- Si₀.₈Zr₀.₁₄La₀.₀₆OxNy glass (N/(N+O) = 0.23): ML-r2SCAN meta-GGA (remark: a learned potential made the glass) low-frequency dielectric constant 7.7
- monoclinic HgSn₃Mg₂Br₁₂ (C2/m): ML-r2SCAN+rVV10 effective mass of electrons 0.84 m_e
- cubic AuZn(100) on a cubic ScPd₃(111) substrate, lattice match 3: ML-r2SCAN+rVV10 (remark: this method failed a lab check) work of separation 3.12 J m⁻²
- monoclinic C₂H₅AgN₂O₅ (P2₁/c): ML-HSE06 hybrid DFT predicted bandgap energy 4.27 eV
- GaGeCO6 (P-1): ML-r2SCAN meta-GGA (remark: without LO-TO splitting) maximum zone-center phonon frequency (no LO-TO splitting) 1467 cm⁻¹
- Si(110) contacted by Ni, with Er segregated at the interface: ML-r2SCAN with HSE06 band edges (remark: this method failed a lab check; 4f levels left out) φBn 0.40 eV
- Bi3InS6 (R3m), S migration by the interstitial mechanism, path: the easiest: ML-r2SCAN on a learned potential's paths migration barrier 0.58 eV
- trigonal HfRh₂Ba₃O₉ (P3̄m1): ML-r2SCAN meta-GGA predicted bandgap energy 0.00 eV